Compound & Symmetry & System & Functional & Remark & Formation energy of the defect with the Fermi level at mid-gap, under growth conditions that favour it [eV] \\
\hline
K₃Ti₉Nb₃B₂Pb₃O₃₃ & P2₁/m & V_{K} & an ML model of the study of a defect (r2SCAN, against HSE06's band edges, with one trapped carrier's self-interaction removed) & further charges may be stable & 0.55 \\